compound  symmetry  system  functional  remark  result
Rb4K2SbAs  P-6m2  interstitial Rb  ML-r2SCAN+rVV10 with HSE06 band edges  further charges may be stable  (+/0) defect level above the top of the valence band 0.7 eV
tetragonal SnAlAgTe₄  I-4  -  ML-r2SCAN  -  compression modulus 28 GPa
largely disordered In₃Ca electrode on a-ZrO₂, with 7 interfacial O atoms per nm²  -  -  ML-r2SCAN  a learned potential made the glass; this method failed a lab check  gate electrode EWF 4.3 eV
crystalline Ni₃W electrode on a-HfO₂  -  -  ML-r2SCAN  a learned potential made the glass; this method failed a lab check  gate electrode EWF 4.3 eV
rhombohedral Sn₃Se₄  R-3m  -  ML-r2SCAN  -  Drude plasma frequency calculated with r2SCAN 2.9 eV
triclinic Nb₃MgBi₆O₁₈  P1  -  ML-r2SCAN  -  mh* 5 m0
orthorhombic Cd₅Au₂Ba (114) surface  Immm  -  ML-r2SCAN  -  vacuum work function 3.5 eV
orthorhombic AgNa₂Sb  Cmcm  Na_Ag center, under the most favorable growth conditions for the defect  ML-r2SCAN+rVV10 with HSE06 band edges  further charges may be stable  ΔHf (EF = E_VBM + Eg/2) 0.4 eV
orthorhombic ZrAg₂CaSe₄  I222  -  ML-r2SCAN and r2SCAN+rVV10  -  high-frequency dielectric constant ε∞ 7.8
film of cubic CaS(100) on hexagonal InGaO₃(11-20)  -  -  ML-r2SCAN+rVV10 with HSE06 band edges  -  valence band step from InGaO₃ to CaS 1.4 eV
cubic Be₂₇TeS₂₆  F-43m  F_S center  ML-r2SCAN with HSE06 band edges  further charges may be stable  (+/0) defect level above the top of the valence band 3.1 eV
tetragonal In₄Rh₅Ta  P4/mmm  -  ML-r2SCAN  -  unscreened plasma frequency 4.4 eV
rhombohedral Sb₂Te₃(0001) with an orthorhombic Sr₂Nb₂O₇(010) overlayer  -  -  ML-r2SCAN+rVV10  this method failed a lab check  separation work 0.3 J m⁻²
cubic Al₃Li₄Fe  Im-3m  -  ML-r2SCAN  -  predicted E_gap 0.0 eV
monoclinic GaCdAsS  P2₁/c  -  ML-r2SCAN+rVV10  -  electron band mass 0.11 m0
NbTa electrode on a-Al₂O₃, with 2 interfacial O atoms per nm²  -  -  ML-r2SCAN  a learned potential made the glass  unrelaxed W_sep 2.7 J m⁻²
monoclinic ordered Si₀.₂₅Sn₀.₇₅O₂  P2/m  -  ML-r2SCAN+rVV10  -  compression modulus 220 GPa
Ni2P on GaAs(110)  -  -  ML-r2SCAN  -  interfacial energy 1.0 J m⁻²
SbY electrode on a-HfO₂  -  -  ML-r2SCAN  a learned potential made the glass; this method failed a lab check  gate electrode EWF 3.4 eV
BaPt2(PO4)2  P1  at 300 K  ML-r2SCAN+U  -  κ_lat without phonon-isotope scattering 3.2 W m-1 K-1
β-Al₀.₂₅In₀.₅Ga₁.₂₅O₃/β-AlGaO₃ heterojunction, pseudomorphic on β-Al₁.₂₅In₀.₅Ga₀.₂₅O₃(−201)  -  -  an ML model of a dielectric-dependent hybrid+SOC  this method failed a lab check  valence band step from β-AlGaO₃ to β-Al₀.₂₅In₀.₅Ga₁.₂₅O₃ 0.5 eV
cubic Mn (elemental manganese)  I-43m  Cu as a dilute alloying solute  ML-r2SCAN  -  heat of solution with respect to the pure elemental solute -0.1 eV
hexagonal TiSc₂B₆  P6/mmm  -  ML-r2SCAN  -  unscreened plasma frequency 4.8 eV
orthorhombic C₈H₁₈ClLiN₂O₄  Fdd2  -  ML-r2SCAN  -  static dielectric constant 4.1
PtTe₂ monolayer/ZrSiSe interface  -  -  ML-r2SCAN+rVV10 with HSE06 band edges  this method failed a lab check  n-type SBH 0.9 eV
Mo-ended Mo₂B(001) covered by Rh(111)  -  -  ML-r2SCAN+rVV10  this method failed a lab check  ideal work of separation (W_sep) 5.8 J m⁻²
monoclinic ordered FeBr₀.₄Cl₀.₆O  Cc  -  ML-r2SCAN+U+rVV10  -  electron band mass 14 m0
amorphous Ta53Co31Si16 oxide  -  -  ML-r2SCAN+rVV10  a learned potential made the glass  energy of formation -2.8 eV/atom
triclinic HgNa₂SrF₈  P-1  -  ML-HSE06  -  high-frequency dielectric constant ε∞ 2.6
VB on Si(110), with segregated In  -  -  ML-r2SCAN with HSE06 band edges  this method failed a lab check  n-type SBH 0.5 eV
amorphous Si65Mg26Al9 oxide  -  -  ML-r2SCAN  a learned potential made the glass  εs 5.6
Pb₃Ca electrode on a-Al₂O₃, with 4.5 interfacial O atoms per nm²  -  -  ML-r2SCAN  a learned potential made the glass  unrelaxed W_sep 2.5 J m⁻²